Surrogate-model predictions

## rutile GeO2, Sb substituting for Ge as a nearest neighbour of Co at an interstitial site
ML-predicted HSE06 results
reaction energy gain for Sb_Ge(+1) + Co_i(+1) + e⁻ → Sb_Ge–Co_i(+1): -0.26 eV